Approximate values from a learned model for possibly hypothetical materials

[ML-r2SCAN] CaTi2Co3 in #123: interband contribution to ε2 at 5 eV = 8.11
[ML-r2SCAN] Ba8GaAg2Au4 in C2/m: interband contribution to ε2 at 5 eV = 4.42
[ML-r2SCAN] YNiIr2B2 in R3: interband contribution to ε2 at 5 eV = 9.0
[ML-r2SCAN] Zr4C2In in #63: interband contribution to ε2 at 5 eV = 9.3